Compound	Symmetry	Functional	Result
Ni5Pt4(301) slab	I4/mmm	an ML model of the study of adsorption in HSE06 (starting from r2SCAN's structures)	DFT-HSE06 adsorption energy of atomic hydrogen -0.64 eV
K3ZnF6(01-15) slab	R3	ML-r2SCAN+rVV10	surface energy γ 0.35 J/m²